Machine-learning estimates, not calculations

B2 VTc(111)/fcc Au(100) was studied in estimated r2SCAN+rVV10, where its work of separation W_sep equals 3.54 J m-2. cubic ZrRh3(111)/rock-salt LiF(100) was studied in estimated r2SCAN+rVV10 (remark: this method failed a lab check: work of separation), where its work of separation W_sep equals 0.68 J m-2. cubic Fe(111)/trigonal BaMg2As2(10-11) was studied in estimated r2SCAN+rVV10 (remark: this method failed a lab check: work of separation), where its work of separation W_sep equals 1.25 J m-2. Within estimated r2SCAN+rVV10, TaN(10-11) (P-62m)/tetragonal TiAl3(001) is found to have a work of separation W_sep of 3.6 J m-2. Within estimated r2SCAN+rVV10, Ruddlesden-Popper Ca3Ti2O7(100)/orthorhombic BaTiO3(100) is found to have a work of separation W_sep of 2.76 J m-2. Within estimated r2SCAN+rVV10, α-Ti3SiC2(0001)/cubic LaH2(111) is found to have a work of separation W_sep of 2.61 J m-2. Within estimated r2SCAN+rVV10, rhombohedral Y2C(0001)/cubic YPt3(111) is found to have a work of separation W_sep of 3.28 J m-2. Within estimated r2SCAN+rVV10, C15 HfMo2(111)/bcc Mo(110) is found to have a work of separation W_sep of 5.82 J m-2.